## a-Ge$_{0.09}$As$_{0.21}$Sb$_{0.09}$Se$_{0.61}$
ML-r2SCAN+rVV10 results
remark: a learned potential made the glass
modulus of elasticity: 15.6 GPa

## amorphous In47Sn33Ge20 oxide
ML-r2SCAN+rVV10 results
remark: a learned potential made the glass
modulus of elasticity: 107 GPa

## amorphous Cr60B18Ni11Ta11
ML-r2SCAN results
remark: a learned potential made the glass; the modulus is about 15% above a fully relaxed glass's
modulus of elasticity: 164 GPa

## a-Hf$_{0.49}$Ta$_{0.32}$Ba$_{0.19}$O$_{1.97}$
ML-r2SCAN+rVV10 results
remark: a learned potential made the glass
modulus of elasticity: 96 GPa